According to ML-r2SCAN with HSE06 band edges, TaPd2 on AlAs(001) (remark: this method failed a lab check) has an n-type Schottky barrier of 0.91 eV.
According to ML-r2SCAN with HSE06 band edges, a HfIr3/ZnO(0001) Schottky contact (remark: this method failed a lab check) has an n-type Schottky barrier of -0.71 eV.
At the ML-r2SCAN with HSE06 band edges level, a CuAl2/GaAs(001) Schottky contact (remark: this method failed a lab check) shows an n-type Schottky barrier of 0.58 eV.
At the ML-r2SCAN with HSE06 band edges level, AuSn on Si(110), with segregated As (remark: this method failed a lab check) shows an n-type Schottky barrier of 0.49 eV.
At the ML-r2SCAN with HSE06 band edges level, YCu2 on AlGaAs2(001) (remark: this method failed a lab check) shows an n-type Schottky barrier of 0.56 eV.
According to ML-r2SCAN with HSE06 band edges, a Ti4P3/AlGaN2(0001) Schottky contact (remark: this method failed a lab check) has an n-type Schottky barrier of 1.06 eV.
According to ML-r2SCAN with HSE06 band edges, a Hf2Au/6H-SiC(0001) Schottky contact (remark: this method failed a lab check) has an n-type Schottky barrier of 0.95 eV.
At the ML-r2SCAN with HSE06 band edges level, a Mg2Er/O-terminated diamond(111) Schottky contact (remark: this method failed a lab check; 4f levels left out) shows an n-type Schottky barrier of 4.18 eV.
At the ML-r2SCAN with HSE06 band edges level, a Zr3Au/GaSb(001) Schottky contact (remark: this method failed a lab check) shows an n-type Schottky barrier of 0.29 eV.
According to ML-r2SCAN with HSE06 band edges, a TiCu2Al/Ge(111) Schottky contact (remark: this method failed a lab check) has an n-type Schottky barrier of 0.40 eV.
At the ML-r2SCAN with HSE06 band edges level, a MgRh/ZnO(10-10) Schottky contact (remark: this method failed a lab check) shows an n-type Schottky barrier of -0.05 eV.
According to ML-r2SCAN with HSE06 band edges, a PdGa5/CdTe(110) Schottky contact (remark: this method failed a lab check) has an n-type Schottky barrier of 0.24 eV.
At the ML-r2SCAN with HSE06 band edges level, a ScGa/AlP(001) Schottky contact (remark: this method failed a lab check) shows an n-type Schottky barrier of 0.31 eV.
At the ML-r2SCAN with HSE06 band edges level, a Ni3Si/c-BN(001) Schottky contact (remark: this method failed a lab check) shows an n-type Schottky barrier of 3.43 eV.
At the ML-r2SCAN with HSE06 band edges level, a ZrCr2/β-Ga2O3(100) Schottky contact (remark: this method failed a lab check) shows an n-type Schottky barrier of 0.23 eV.
At the ML-r2SCAN with HSE06 band edges level, a Ta/GaN(000-1) Schottky contact (remark: this method failed a lab check) shows an n-type Schottky barrier of 0.70 eV.